Estimated by a model fitted to DFT

monoclinic ZrO2 (P21/c), S_O-V_O pair / ML-estimated HSE06 / charge-conserving binding energy for S_O(0) + v_O(+2) → S_O–v_O(+2): 1.05 eV
rutile GeO2, C replacing an O atom next to a Ge_i interstitial / ML-estimated HSE06 / neutral-state association energy: 5.4 eV
wurtzite AlN, Y substituting for Al paired with one Sn atom in place of a host Al atom at nearest-neighbour distance / ML-HSE06 / binding energy (positive if they attract) (Sn_Al(-1) + Y_Al(0) → Sn_Al–Y_Al(-1)): 0.29 eV
wurtzite GaN, nearest-neighbor pair of the Ga vacancy and In in place of one Ga atom / estimated HSE06 / binding energy at E_F = the valence band's top: 0.08 eV
β-Ga2O3, Se on O's site next to a vacancy of Ga / ML-HSE06 / binding energy (positive if they attract) (between neutral defects): 4.18 eV
monoclinic HfO2, Sn replacing a Hf atom next to a Na atom at an interstitial site / ML-predicted HSE06 / complex binding energy for total charge +1: 0.19 eV
bixbyite Sc2O3, substitutional C on the O site as a nearest neighbour of a vacancy left by a missing Sc atom / ML-HSE06 / binding energy of the -1 complex: 3.63 eV
hafnon, HfSiO4, Si monovacancy with one Be atom in place of a host Hf atom as its nearest neighbour / surrogate HSE06 / binding energy of the complex formed via Be_Hf(+1) + v_Si(0) → Be_Hf–v_Si(+1): 1.81 eV
α-quartz SiO2, Ga_Si substitution paired with interstitial H / surrogate HSE06 / reaction energy gain for Ga_Si(-1) + H_i(+1) → Ga_Si–H_i(0): 1.81 eV
InGaZnO4 (P2/m), potassium atom occupying an indium site paired with a lithium atom occupying a gallium site, an ordered alloy / estimated HSE06 / energy released by the reaction K_In(-1) + Li_Ga(-1) → K_In–Li_Ga(-2): 0.48 eV
diamond, N on the C sublattice adjacent to substitutional Si on the C site / ML-predicted HSE06 / fixed-charge binding energy for N_C(+1) + Si_C(0) → N_C–Si_C(+1): 1.14 eV
4H-SiC (P63mc), Hf_C-Sr_Si pair / ML-estimated HSE06 / binding energy associated with Hf_C(+2) + Sr_Si(+1) → Hf_C–Sr_Si(+3): 2.51 eV
bulk 2H-MoS2, nearest-neighbor pair of Se on the S site and P replacing a S atom / ML-HSE06 / fixed-charge binding energy (q = -1): -0.04 eV
Si-I, complex of silver on the silicon site and interstitial manganese / surrogate HSE06 / association energy for Ag_Si(0) + Mn_i(+2) → Ag_Si–Mn_i(+2): 1.08 eV
zinc-blende ZnS, Zn vacancy next to a Be interstitial / ML-predicted HSE06 / binding energy with pair and constituents neutral: 6.38 eV
tetragonal SrTiO3 (I4/mcm), complex of Be substituting for Sr and a Lu_Sr substitution / ML-HSE06 / binding energy (positive if they attract) (Be_Sr(+1) + Lu_Sr(+1) → Be_Sr–Lu_Sr(+2)): -0.11 eV
cubic BAs, C_B-Cu_i complex / surrogate HSE06 / binding energy of the complex formed via C_B(0) + Cu_i(+1) → C_B–Cu_i(+1): 0.45 eV
wurtzite ZnO, extra K atom between lattice sites paired with the Ni interstitial at nearest-neighbour distance / estimated HSE06 / fixed-charge binding energy (q = +1): 0.08 eV
zinc-blende InP (F-43m), Lu at a site normally held by In and Cd on the In sublattice on neighbouring sites / ML-HSE06 / charge-conserving binding energy for Cd_In(-1) + Lu_In(0) → Cd_In–Lu_In(-1): 0.01 eV
zinc-blende GaSb (F-43m), nearest-neighbour pair of one Zn atom in place of a host Ga atom and interstitial Mn / ML-HSE06 / fixed-charge binding energy for Zn_Ga(-1) + Mn_i(+2) → Zn_Ga–Mn_i(+1): 0.66 eV
zinc-blende AlAs, germanium at an aluminum site paired with tin replacing an aluminum atom / estimated HSE06 / charge-neutral pair binding energy: -0.22 eV
cubic In2O3, single Li interstitial paired with Ba occupying one In site at nearest-neighbour distance / ML-HSE06 / binding energy of the complex formed via Ba_In(-1) + Li_i(+1) → Ba_In–Li_i(0): 0.54 eV
zircon, ZrSiO4, Mg_Si substitutional defect as a nearest neighbour of the Ni_Zr substitutional defect / ML-predicted HSE06 / binding energy (positive if they attract) (between neutral defects): 1.5 eV
HfZrO4 (Pc), 1NN complex of Ge substituting for Zr with W at a site normally held by Hf, an ordered alloy / ML-predicted HSE06 / pair binding energy for a Fermi level at the host's own trapped hole's level: 0.1 eV
α-Al2O3, Ge on Al's site next to Te on O's site / ML-predicted HSE06 / binding energy (Fermi level at the valence band's top): -1.3 eV
hexagonal La2O3 (P-3m1), 1NN complex of the Mg_La substitutional defect with As substituting for O / ML-predicted HSE06 / binding energy (positive if they attract) (As_O(0) + Mg_La(-1) → As_O–Mg_La(-1)): 0.8 eV
cubic BN, nearest-neighbor pair of tantalum substituting for boron and sulfur on the nitrogen site / ML-HSE06 / binding energy when E_F lies at mid-gap: -1.34 eV
rhombohedral LaAlO3, complex of a Sc atom occupying an Al site and an extra, interstitial Cu atom / ML-estimated HSE06 / binding energy of the +2 complex: 0.14 eV
β-Si3N4 (P63/m), Li at an interstitial site next to one Zn atom in place of a host Si atom / surrogate HSE06 / binding energy (positive if they attract) (Zn_Si(0) + Li_i(+1) → Zn_Si–Li_i(+1)): 0.45 eV
sinoite (Si2N2O), Y on the Si sublattice next to C substituting for N / surrogate HSE06 / binding energy for C_N(0) + Y_Si(0) → C_N–Y_Si(0): 0.54 eV
germanium, nearest-neighbour pair of Zn occupying one Ge site and the Cr interstitial / ML-predicted HSE06 / binding energy (positive if they attract) (between neutral defects): 2.3 eV
C-type Y2O3, Hf replacing an Y atom beside Ag in place of one Y atom / estimated HSE06 / binding energy (positive if they attract) (Fermi level at mid-gap): 0.7 eV